Values estimated by a neural network for materials that may not exist (not calculations).

| crystal | space group | case | functional | formation energy E_f [eV] |
|---|---|---|---|---|
| As1 Ru1 S10 Zr9 | P2, No. 3 | neutral Ru vacancy (VRu), Ru-rich | ML-DFT-r2SCAN | 0.76 |